| crystal | symmetry | theory | estimated bandgap [eV] |
|---|---|---|---|
| LiGaN | P6₃/mmc, No. 194 | ML-HSE | 2.33 |